* Co/c-BN (110): ML-r2SCAN with HSE06 band edges (remark: this method failed a lab check) barrier height Φ_Bn 3.1 eV
* a-Y10P27Te63 (at.%): ML-r2SCAN meta-GGA (remark: a learned potential made the glass) zero-frequency dielectric constant 27